# Learned estimates of DFT results (not first-principles results)

Crystal & Space group & System & Functional & Remark & Result \\
\hline
Ba2Ti3O8 & C2/m & - & ML-r²SCAN & - & average linear thermal expansivity at T = 300 K 11.2 ppm/°C \\
glassy silver-silicon (16 at.% Ag and 84 at.% Si) & - & - & ML-r²SCAN+rVV10 & a learned potential made the glass & mass density 4.39 g/cm^3 \\
cubic cadmium sulfide (110)/bismuth telluride (0001) & - & - & ML-r²SCAN+rVV10 with HSE06 band edges & - & barrier height for holes going from CdS to Bi$_{2}$Te$_{3}$ -0.83 eV \\
single-layer zirconium trisulfide in contact with lead(110) & - & - & ML-r²SCAN+rVV10 with HSE06 band edges & this method failed a lab check & electron Schottky barrier 0.06 eV \\
nickel silicide (NiSi$_{64}$) & R-3m, #166 & H$_{i}$ & an ML model of the study of a defect (r²SCAN, against HSE06's band edges) & further charges may be stable & defect formation enthalpy at mid-gap E$_{F}$ under the growth conditions most favourable to the defect 1.71 eV \\
Sr2RuH6 & Fm-3m & (331) surface & ML-r²SCAN+rVV10 & - & surface energy γ 0.90 J/m^2 \\
yttrium lanthanum oxide (YLaO$_{3}$) & R-3, #148 & (14-50) slab, from the bulk band edges & ML-HSE06 & - & VBM depth below vacuum 5.61 eV \\
Zr$_{10}$Sc$_{5}$Te$_{9}$Ir$_{3}$ & P4mm, #99 & - & ML-r²SCAN & - & formation energy -1.01 eV atom⁻¹ \\
amorphous As18Bi4Sr78 & - & - & ML-r²SCAN with HSE06's shift & a learned potential made the glass; this method failed a lab check & estimated Tauc gap 1.77 eV \\
yttrium nickel phosphide (Y$_{2}$Ni$_{11}$P$_{2}$) & I4/m, #87 & - & ML-r²SCAN & - & bulk modulus B$_{0}$ 174 GPa \\
Al$_{0.75}$Ga$_{0.25}$As$_{0.1875}$P$_{0.8125}$/ZnSTe (Te fraction 0.75) heterostructure on AlAs(001) & - & - & ML-HSE06 + SOC & this method failed a lab check & barrier height for holes going from Al$_{0.75}$Ga$_{0.25}$As$_{0.1875}$P$_{0.8125}$ to ZnS$_{0.25}$Te$_{0.75}$ -0.62 eV \\
copper manganese aluminum oxide (Cu$_{2}$MnAlO$_{4}$) & P-3m1, #164 & (10-10) slab & ML-r²SCAN & - & VBM depth below vacuum 4.85 eV \\